# Values estimated by a neural network for known or invented materials (not first-principles results)

At the ML-r2SCAN level, CuMnY (space group P-6m2, No. 187) shows an interband ε2 (2 eV) of 15.